Surrogate-model predictions for known or invented materials

We ran ML-r²SCAN on the (10-11) surface plane of hexagonal YSc2Zn6 [P6/mmm, No. 191] and found that its γ_surf is 1.34 J m-2. When the amorphous SiO2/HfO2 interface modified by an oxide layer of 75 at.% Na and 25 at.% Hg on a cation basis is calculated with ML-r²SCAN (remark: a learned potential made the glass; this method failed a lab check; the HfO2 is largely crystalline), the threshold voltage shift is -1.532 V. When Tl2NbTe5 [C2/c] is calculated with ML-r²SCAN, the free-carrier plasma frequency is 1.60 eV. When tetragonal Pr5Fe2C5 [P4/ncc, No. 130] is calculated with ML-r²SCAN, the bulk modulus B0 is 90 GPa.